Machine-learning estimates, not calculations

{"compound": "HfO2", "space_group": "Pca21", "system": "Re(Hf) diffusing via V(Hf) [-1], polar orthorhombic", "method": "surrogate r2SCAN", "migration enthalpy [eV]": 2.98}
{"compound": "α-quartz SiO2", "system": "+1 state of As on the O site paired with a O vacancy", "method": "ML-HSE06", "hopping barrier for long-range diffusion [eV]": 4.01}
{"compound": "rock-salt MgO", "system": "Mn(i) in charge state +1", "method": "ML-predicted r2SCAN", "energy barrier for diffusion (excluding formation) [eV]": 0.38}
{"compound": "LaAlO3", "system": "Lu on interstitial sites, q = +3, rhombohedral", "method": "estimated HSE06", "hopping barrier for long-range diffusion [eV]": 2.33}
{"compound": "AlAs", "space_group": "F-43m", "system": "0 state of S_As bound to a nearest-neighbour As vacancy, zinc-blende", "method": "surrogate r2SCAN", "migration barrier [eV]": 2.57}
{"compound": "CdTe", "system": "Cd-site Cu with an adjacent Cd vacancy [-1], zinc-blende", "method": "estimated HSE06", "migration barrier [eV]": 1.44}
{"compound": "GaSb", "space_group": "F-43m", "system": "Si migration by the vacancy mechanism, zinc-blende, on Ga's site, paired with a vacancy of Ga, charge 0", "method": "ML-predicted r2SCAN", "activation energy for migration [eV]": 1.69}
{"compound": "ZrO2", "space_group": "P42/nmc", "system": "I hopping via vacancies, tetragonal, on O's site, paired with a vacancy of O, charge -1", "method": "ML-predicted HSE06", "migration barrier [eV]": 3.22}
{"compound": "ZrSiO4", "space_group": "I41/amd", "system": "interstitial S diffusion, zircon-type, charge 0", "method": "estimated r2SCAN", "rate-limiting migration barrier [eV]": 0.41}
{"compound": "zinc-blende ZnS", "system": "Zr_int in charge state 0", "method": "ML-r2SCAN", "migration barrier [eV]": 1.18}
{"compound": "Al2O3", "space_group": "R-3c", "system": "Nb migration by the interstitial mechanism, corundum, charge +5", "method": "ML-estimated r2SCAN", "rate-limiting migration barrier [eV]": 4.71}
{"compound": "zinc-blende GaAs", "system": "Pd atom at an interstitial site with charge 0", "method": "ML-estimated r2SCAN", "kinetic barrier to long-range diffusion [eV]": 0.39}
{"compound": "In2O3", "space_group": "Ia-3", "system": "-1 state of substitutional As on the In sublattice diffusing with a In vacancy, bixbyite", "method": "ML-HSE06", "migration enthalpy [eV]": 2.87}
{"compound": "GeO2", "system": "interstitial Mo atom [+2], α-quartz", "method": "surrogate r2SCAN", "migration barrier [eV]": 1.34}
{"compound": "CaF2", "system": "interstitial Cr atom with charge +2, fluorite-type", "method": "estimated HSE06", "hopping barrier for long-range diffusion [eV]": 1.86}
{"compound": "WSe2", "system": "As interstitial, q = 0, bulk 2H", "method": "ML-predicted HSE06", "long-range migration barrier [eV]": 0.89}
{"compound": "litharge-type SnO", "system": "S_O + V_O complex carrying total charge +2", "method": "surrogate r2SCAN", "long-range migration barrier [eV]": 1.48}
{"compound": "Si2N2O", "space_group": "Cmc21", "system": "interstitial fluorine diffusion, orthorhombic, charge +1", "method": "ML-r2SCAN", "energy barrier for diffusion (excluding formation) [eV]": 1.38}
{"compound": "β-Si3N4", "system": "interstitial Be atom in the 0 charge state", "method": "estimated r2SCAN", "energy barrier for diffusion (excluding formation) [eV]": 0.58}
{"compound": "Si", "system": "Cd_Si-V_Si pair [-1], diamond-cubic", "method": "ML-r2SCAN", "migration barrier [eV]": 1.74}
{"compound": "Ge", "space_group": "Fd-3m", "system": "barium hopping via vacancies, diamond-cubic, on Ge's site, paired with a vacancy of Ge, charge -2", "method": "ML-HSE06", "migration enthalpy [eV]": 2.21}
{"compound": "TiO2", "system": "Al(i) in charge state +1, rutile", "method": "ML-estimated HSE06", "hopping barrier for long-range diffusion [eV]": 1.26}
{"compound": "fcc Ni", "system": "C_Ni bound to a nearest-neighbour Ni vacancy", "method": "ML-r2SCAN", "diffusion barrier [eV]": 1.23}
{"compound": "rhombohedral YOF", "system": "Au atom at an interstitial site carrying total charge -1", "method": "ML-predicted r2SCAN", "migration enthalpy [eV]": 1.46}
{"compound": "SiC", "space_group": "F-43m", "system": "+1 state of C-site H with an adjacent C vacancy, 3C", "method": "ML-estimated HSE06", "energy barrier for diffusion (excluding formation) [eV]": 2.8}
{"compound": "zinc-blende ZnSe", "system": "Fe_Zn bound to a nearest-neighbour Zn vacancy [-2]", "method": "surrogate r2SCAN", "migration enthalpy [eV]": 1.35}
{"compound": "Sc2O3", "system": "mobile interstitial Se in charge state +2, bixbyite", "method": "ML-estimated HSE06", "migration enthalpy [eV]": 1.75}
{"compound": "ZnO", "space_group": "P63mc", "system": "0 state of Ge on Zn moving with a neighbouring V_Zn, wurtzite", "method": "ML-r2SCAN", "rate-limiting migration barrier [eV]": 1.89}
{"compound": "AlN", "space_group": "P63mc", "system": "migration of interstitial iodine, wurtzite, charge +1", "method": "ML-predicted HSE06", "migration barrier [eV]": 1.64}
{"compound": "SnO2", "system": "Bi in interstitial configuration [+5], rutile", "method": "ML-HSE06", "rate-limiting migration barrier [eV]": 1.67}
{"compound": "SrTiO3", "system": "N(i) in the +1 charge state, tetragonal", "method": "ML-HSE06", "migration enthalpy [eV]": 1.35}
{"compound": "Au", "system": "As_Au with a neighbouring V_Au, fcc", "method": "ML-r2SCAN", "migration barrier [eV]": 0.43}